Formula	Method	Remark	Result
trigonal germanium dioxide (01-11) on a cubic SiGe(110) substrate	ML-r2SCAN+rVV10 with HSE06 band edges	-	VBM of GeO₂ relative to SiGe -3.90 eV
rhombohedral neodymium aluminate (10-14) on a monoclinic strontium metaniobate (010) substrate	ML-r2SCAN+rVV10 with HSE06 band edges	4f levels left out	VBM of NdAlO₃ relative to SrNb₂O₆ 0.52 eV
trigonal magnesium bromide (0001) on an orthorhombic strontium bismuth tantalate (110) substrate	ML-r2SCAN+rVV10 with HSE06 band edges	-	VBM of MgBr₂ relative to SrBi₂Ta₂O₉ -0.71 eV
orthorhombic Sr₃GeO(010) on a hexagonal zinc oxide (11-20) substrate	ML-r2SCAN+rVV10 with HSE06 band edges	-	VBM of Sr₃GeO relative to ZnO 2.84 eV
hexagonal tungsten disulfide (0001) on a cubic barium stannate (100) substrate	ML-r2SCAN+rVV10 with HSE06 band edges	-	VBM of WS₂ relative to BaSnO₃ 1.13 eV
monoclinic HgCdO₂(11-1) on an orthorhombic bismuth vanadate (010) substrate	ML-r2SCAN+rVV10 with HSE06 band edges	-	VBM of HgCdO₂ relative to BiVO₄ 0.85 eV
I-42d ZnSiAs2(110) on I4/mmm Sr2TiO4(001), fit 2	ML-r2SCAN+rVV10 with HSE06 band edges	-	VBM of ZnSiAs₂ relative to Sr₂TiO₄ 2.52 eV
triclinic In₄Sn₃O₁₂(001) on a cubic yttrium oxide (110) substrate	ML-r2SCAN+rVV10 with HSE06 band edges	-	VBM of In₄Sn₃O₁₂ relative to Y₂O₃ -0.47 eV
Fm-3m BaSe(100) on P-3m1 Hf2N2S(01-11)	ML-r2SCAN+rVV10 with HSE06 band edges	-	VBM of BaSe relative to Hf₂N₂S -0.44 eV
rhombohedral NaRhO₂(0001) on a tetragonal yttrium phosphate (100) substrate	ML-r2SCAN+rVV10 with HSE06 band edges	-	VBM of NaRhO₂ relative to YPO₄ 5.22 eV
cubic aluminum arsenide (110) on a cubic copper(I) chloride (110) substrate	ML-r2SCAN+rVV10 with HSE06 band edges	-	VBM of AlAs relative to CuCl 0.68 eV
monoclinic zinc tungstate (110) on an orthorhombic BaCu₄S₃(010) substrate	ML-r2SCAN+rVV10 with HSE06 band edges	-	VBM of ZnWO₄ relative to BaCu₄S₃ -3.72 eV
Pnma PbBr2(100) on P42/mnm TiO2(100)	ML-r2SCAN+rVV10 with HSE06 band edges	-	VBM of PbBr₂ relative to TiO₂ 0.92 eV
cubic YNiSb(110) on a tetragonal AlGaAs₂(100) [zincblende (110)] substrate	ML-r2SCAN+rVV10 with HSE06 band edges	-	VBM of YNiSb relative to AlGaAs₂ 0.66 eV
P-3m1 MgCl2(0001) on Pmn21 Cu3AsS4(010)	ML-r2SCAN+rVV10 with HSE06 band edges	-	VBM of MgCl₂ relative to Cu₃AsS₄ -3.33 eV
Fm-3m PbTe(110) on Pnma SrCaSi(101)	ML-r2SCAN+rVV10 with HSE06 band edges	-	VBM of PbTe relative to SrCaSi -0.44 eV